{"compound": "CaCdP₄Si₂", "space_group": "I4̄, #82", "method": "ML-r²SCAN", "electron effective mass along the c axis [mₑ]": 0.63}
{"compound": "AlFeKO₄Rb", "space_group": "Pmn2₁, #31", "method": "ML-r2SCAN+U", "electron effective mass along the c axis [mₑ]": 29}
{"compound": "AsGeMg₄Se₅Te₃", "space_group": "P1̄, #2", "method": "ML-r2SCAN+rVV10", "electron effective mass along the c axis [mₑ]": 0.56}
{"compound": "KNaO₂Pt", "space_group": "Pmmn, #59", "method": "ML-r²SCAN", "electron effective mass along the c axis [mₑ]": 3.7}
{"compound": "CuHo₅O₁₀Tm", "space_group": "R32, #155", "method": "ML-r²SCAN", "electron effective mass along the c axis [mₑ]": 9.8}
{"compound": "Ca2CeFeO6", "space_group": "P3m1", "method": "ML-r2SCAN+U", "electron effective mass along the c axis [mₑ]": 8.5}
{"compound": "BaIn₄Se₇", "space_group": "Pmn2₁, #31", "method": "ML-r2SCAN+rVV10", "electron effective mass along the c axis [mₑ]": 0.31}
{"compound": "Ba₄Se₃Te", "space_group": "P6₃/mmc, #194", "method": "ML-r²SCAN", "electron effective mass along the c axis [mₑ]": 0.47}
{"compound": "Ba₃O₉U₂Zn", "space_group": "P3̄m1, #164", "method": "ML-r2SCAN+U", "electron effective mass along the c axis [mₑ]": 6.1}
{"compound": "AgEuF₇Zr", "space_group": "Pnma, #62", "method": "ML-r²SCAN", "electron effective mass along the c axis [mₑ]": 0.83}
{"compound": "Ag₂AsO₄Rb", "space_group": "I4̄2m, #121", "method": "ML-r²SCAN", "electron effective mass along the c axis [mₑ]": 0.39}
{"compound": "C4H14F6N2Pb", "space_group": "P21/c", "method": "ML-r2SCAN+rVV10", "electron effective mass along the c axis [mₑ]": 0.64}